Estimates for ideal, clean interfaces

Cr3C2(001) on a Cu3Sn(021) substrate by surrogate r2SCAN+rVV10 -> work of separation W_sep 3.15 J/m²
I4/mcm Hf2Ge(112) on P42/mnm TiO2(101) by surrogate r2SCAN+rVV10 (remark: this method failed a lab check: work of separation) -> work of separation W_sep 2.69 J/m²